Surrogate-model predictions

When Sc on Si's site next to interstitial F in 3C-SiC (F-43m) is calculated with estimated hybrid DFT (HSE06), the binding energy (positive if they attract) (Sc_Si(0) + F_i(+1) → Sc_Si–F_i(+1)) is 1.38 eV. When Mn on Ga's site next to Ti on Ga's site in wurtzite GaN (P63mc) is calculated with estimated hybrid DFT (HSE06) (remark: shallow levels aren't counted), the transition level above valence band (+2/+1) is 0.38 eV. We ran ML-predicted hybrid DFT (HSE06) on zirconium at a substitutional site next to interstitial copper in germanium-I and found that its binding energy (positive if they attract) (Zr_Ge(0) + Cu_i(+1) → Zr_Ge–Cu_i(+1)) is 0.2 eV. We ran surrogate hybrid DFT (HSE06) on aluminum-site sodium next to an aluminum vacancy in alpha-alumina (remark: shallow levels aren't counted) and found that its transition level below conduction band (+1/0) is 7.11 eV.